Sc₄SiSbTe₂ [Cmcm, #63] was studied in ML-r²SCAN, where its universal elastic anisotropy (AU) equals 0.48.
Within ML-r²SCAN, Sc₄CoRh₂ [R3̄m, #166] is found to have a universal elastic anisotropy (AU) of 0.61.
Within ML-r²SCAN, Nb3GaC2 [P63/mmc] is found to have a universal elastic anisotropy (AU) of 0.079.
IrNbSi [P6̄2m, #189] was studied in ML-r²SCAN, where its universal elastic anisotropy (AU) equals 0.201.
Within ML-r2SCAN+rVV10, ZnTlAlTeS₃ [P2₁, #4] is found to have a universal elastic anisotropy (AU) of 1.01.
Sr6Ca2Ge2SeS3 [P4/nmm] was studied in ML-r²SCAN, where its universal elastic anisotropy (AU) equals 0.33.
Cu₂LiIn [I4/mmm, #139] was studied in ML-r²SCAN, where its universal elastic anisotropy (AU) equals 3.9.
BaAg₄Al₉ [I4/mcm, #140] was studied in ML-r²SCAN, where its universal elastic anisotropy (AU) equals 0.233.
Within ML-r²SCAN, MgRhGa₅ [P4/mmm, #123] is found to have a universal elastic anisotropy (AU) of 3.5.
Sc₄Co₄Ge₄RuPt₃ [C2/c, #15] was studied in ML-r²SCAN, where its universal elastic anisotropy (AU) equals 0.240.
Within ML-r²SCAN, Sr₃CaGe₈ [Cmmm, #65] is found to have a universal elastic anisotropy (AU) of 0.71.
Hf₂ZrNi₂Pd₂As₄ [Pm, #6] was studied in ML-r²SCAN, where its universal elastic anisotropy (AU) equals 0.162.